| Crystal | Method | Remark | Hole barrier from the first layer into the second [eV] |
|---|---|---|---|
| CdS0.625Te0.375/zinc telluride heterostructure, pseudomorphic on InAs(110) | ML-HSE06 + spin-orbit coupling | this method failed a lab check | -0.49 |
| In0.0625Ga0.9375P0.125Sb0.875/Hg0.25Zn0.75Te on GaSb(110) | ML-HSE06 + spin-orbit coupling | this method failed a lab check | 0.46 |
| In0.375Al0.125Ga0.5As0.9375P0.0625/In0.4375Al0.5625As on InAs(110) | ML-HSE06 + spin-orbit coupling | this method failed a lab check | 0.24 |
| In0.75Al0.25P/In0.4375Al0.5625As heterostructure, pseudomorphic on In0.35Ga0.65As(001) | ML-HSE06 + spin-orbit coupling | this method failed a lab check | -0.30 |
| In0.75Ga0.25As0.5P0.5/In0.1875Al0.8125As heterostructure, pseudomorphic on GaAs(110) | ML-HSE06 + spin-orbit coupling | this method failed a lab check | 0.36 |
| gallium arsenide/GaAs0.5625Sb0.4375 heterostructure, pseudomorphic on InP(001) | ML-HSE06 + spin-orbit coupling | this method failed a lab check | -0.18 |
| germanium/AlP0.625Sb0.375 heterostructure, pseudomorphic on Si0.5Ge0.5(001) | ML-HSE06 + spin-orbit coupling | this method failed a lab check | 0.71 |
| InP/AlAs0.125Sb0.875 on Al0.5625Ga0.4375Sb(110) | ML-HSE06 + spin-orbit coupling | this method failed a lab check | -0.40 |
| In0.9375Ga0.0625As/aluminum antimonide heterostructure, pseudomorphic on GaAs0.375Sb0.625(001) | ML-HSE06 + spin-orbit coupling | this method failed a lab check | -0.32 |
| InAs0.75P0.25/Al0.6875Ga0.3125As heterostructure, pseudomorphic on GaAs(110) | ML-HSE06 + spin-orbit coupling | this method failed a lab check | 0.66 |
| In0.5Ga0.5As/In0.0625Al0.625Ga0.3125As0.4375Sb0.5625 on AlAs(001) | ML-HSE06 + spin-orbit coupling | this method failed a lab check | -0.30 |
| ZnS0.125Se0.875/Si0.125Ge0.875 heterostructure, pseudomorphic on Si0.5Ge0.5(110) | ML-HSE06 + spin-orbit coupling | this method failed a lab check | -1.56 |